# Output of a DFT surrogate (not simulated directly)

- Ga<sub>4</sub>Ir<sub>3</sub>Mn<sub>3</sub>La [P-6m2]: ML-DFT (r2SCAN) largest local spin moment inside an integration sphere 3.71 μB